Surrogate-model predictions

ML-predicted r2SCAN+rVV10 gives hexagonal MoTe$_2$(0001) deposited on orthorhombic K$_2$PtS$_2$(011) a work of separation of 0.3 J m-2.

ML-predicted r2SCAN+rVV10 predicts that cubic NdZn(111) deposited on cubic Cu(111) has a work of separation of 2.56 J m-2.

ML-predicted r2SCAN+rVV10 predicts that tetragonal Gd$_2$BiO$_2$(001) deposited on orthorhombic PtGeSe(100) (remark: this method failed a lab check: work of separation) has a work of separation of 2.6 J m-2.

ML-predicted r2SCAN+rVV10 gives orthorhombic Ti$_9$Se$_2$(010) deposited on tetragonal KInTe$_2$(110) (remark: this method failed a lab check: work of separation) a work of separation of 1.49 J m-2.

ML-predicted r2SCAN+rVV10 predicts that cubic YRh$_2$(100) deposited on cubic Al(110) has a work of separation of 3.95 J m-2.

ML-predicted r2SCAN+rVV10 predicts that rhombohedral NiTiO$_3$(0001) deposited on cubic Li$_2$O(111) has a work of separation of 1.73 J m-2.

ML-predicted r2SCAN+rVV10 predicts that P4132 Nb3Al2C(100) on Im-3m Ta(100) has a work of separation of 4.36 J m-2.

ML-predicted r2SCAN+rVV10 gives P63/mmc Ti(0001) on Pnnm In4Te3(010) (remark: this method failed a lab check: work of separation) a work of separation of 1.76 J m-2.

ML-predicted r2SCAN+rVV10 predicts that Fm-3m Pt(111) on I-42d CuAlTe2(110) (remark: this method failed a lab check: work of separation) has a work of separation of 2.18 J m-2.

ML-predicted r2SCAN+rVV10 gives hexagonal Li$_3$N(11$\bar{2}$0) deposited on rhombohedral YOF(0001) a work of separation of 1.43 J m-2.

ML-predicted r2SCAN+rVV10 gives P63/mmc Cr2AlC(0001) on R-3c LaCuO3(11-20) a work of separation of 4.81 J m-2.

ML-predicted r2SCAN+rVV10 predicts that P6422 TaSi2(10-11) on C2/c Al2Ge2O7(110) (remark: this method failed a lab check: work of separation) has a work of separation of 1.53 J m-2.

ML-predicted r2SCAN+rVV10 predicts that Fm-3m Pt(110) on Pnnm CaBr2(110) (remark: this method failed a lab check: work of separation) has a work of separation of 0.86 J m-2.

ML-predicted r2SCAN+rVV10 gives cubic NaBr(100) deposited on tetragonal PbF$_4$(001) a work of separation of 0.45 J m-2.

ML-predicted r2SCAN+rVV10 predicts that cubic Y$_2$C$_3$(100) deposited on monoclinic V$_2$Se$_9$(110) (remark: this method failed a lab check: work of separation) has a work of separation of 2.85 J m-2.

ML-predicted r2SCAN+rVV10 predicts that hexagonal Nb$_2$AlC(0001) deposited on tetragonal CuGaTe$_2$(103) (remark: this method failed a lab check: work of separation) has a work of separation of 2.87 J m-2.

ML-predicted r2SCAN+rVV10 predicts that Ir(001) on top of La$_2$SiO$_5$($\bar{1}$01) (remark: this method failed a lab check: a work of adhesion's change between two substrates) has a work of separation of 1.28 J m-2.

ML-predicted r2SCAN+rVV10 gives cubic ZrB$_{12}$(100) deposited on tetragonal HfO$_2$(001) (remark: this method failed a lab check: work of separation) a work of separation of 2.16 J m-2.

ML-predicted r2SCAN+rVV10 gives Pt(111) on Bi2O3(−101) (bismite structure) (remark: this method failed a lab check: a work of adhesion's change between two substrates) a work of separation of 1.13 J m-2.

ML-predicted r2SCAN+rVV10 gives cubic LaMg$_2$(111) deposited on hexagonal YGa$_2$(10$\bar{1}$1) a work of separation of 1.96 J m-2.

ML-predicted r2SCAN+rVV10 gives cubic Fe(100) deposited on hexagonal C(0001) a work of separation of 0.97 J m-2.

ML-predicted r2SCAN+rVV10 gives P63mc Ru7B3(0001) on C2221 Y3TaO7(110) (remark: this method failed a lab check: work of separation) a work of separation of 2.35 J m-2.

ML-predicted r2SCAN+rVV10 predicts that P-3m1 NiTe2(0001) on Pm-3m TmTl(111) has a work of separation of 1.86 J m-2.

ML-predicted r2SCAN+rVV10 gives cubic Cu(100) deposited on tetragonal WSi$_2$(110) a work of separation of 3.45 J m-2.

ML-predicted r2SCAN+rVV10 predicts that tetragonal TbPO$_4$(100) deposited on trigonal PtS$_2$(0001) has a work of separation of 0.38 J m-2.

ML-predicted r2SCAN+rVV10 predicts that P63/mmc Sr(0001) on P6/mmm ThIr5(10-10) has a work of separation of 2.98 J m-2.

ML-predicted r2SCAN+rVV10 gives cubic Pt(111) deposited on rhombohedral InBO$_3$(10$\bar{1}$4) (remark: this method failed a lab check: work of separation) a work of separation of 1.19 J m-2.

ML-predicted r2SCAN+rVV10 predicts that Fm-3m La(111) on F-43m CdTe(110) (remark: this method failed a lab check: work of separation) has a work of separation of 1.68 J m-2.

ML-predicted r2SCAN+rVV10 predicts that Ga(010) on top of Ta$_2$O$_5$(100) (remark: this method failed a lab check: a work of adhesion's change between two substrates) has a work of separation of 0.67 J m-2.

ML-predicted r2SCAN+rVV10 predicts that R-3m B6As(0001) on Fm-3m SrSe(100) has a work of separation of 0.9 J m-2.

ML-predicted r2SCAN+rVV10 gives C2/c Ta2O5(100) on Cmc21 Si2N2O(100) a work of separation of 3.05 J m-2.

ML-predicted r2SCAN+rVV10 predicts that orthorhombic Pt$_3$Ge$_2$(100) deposited on orthorhombic Ni$_2$Ge(100) has a work of separation of 3.07 J m-2.